Throughout this document, values are a machine-learned model's estimates of what the named functional would produce, not calculations or measurements. Some random noise has been added.

Note that the ML-predicted HSE06 pair stabilization energy (energy saved by combining two neutral defects into a neutral complex) for the O-on-F substitution adjacent to a single O interstitial in CaF2 (Fm-3m) is 2.1 eV.
The entry for the nearest-neighbour configuration of the Zn_Si substitutional defect and the Zr interstitial in SiGe, ordered as zinc blende (the real alloy is random) records the ML-predicted HSE06 binding energy (drop in energy from two distant neutral defects to one neutral pair) as about 2.4 eV.
For reference, the ML-predicted r2SCAN+rVV10 relaxed adhesion energy (work per area to split the interface, minimized over which surface keeps the impurity) for Au(111) in contact with FeB-type TiSi(001) across an interface containing 14.9 atoms/nm² of B (remark: this method has passed no lab check, and failed one on pairs that react) is about 1.5 J/m².
Next is a layer of Ta(110) on a substrate of TiO2-ended SrTiO3(001) (cubic perovskite structure) with 7.2 S atoms per square nanometre sandwiched between them (remark: this method failed a lab check: a work of adhesion's change between two substrates), where ML-predicted r2SCAN+rVV10 puts the impurity-modified work of separation at about 0.83 J/m².
Applied to an interstitial Mn atom at the interface of PdAs2 on Si(001) (remark: an idealized interface), ML-predicted r2SCAN gives the segregation energy (best interface site versus semiconductor bulk, negative values favour pile-up) as -1.3 eV.
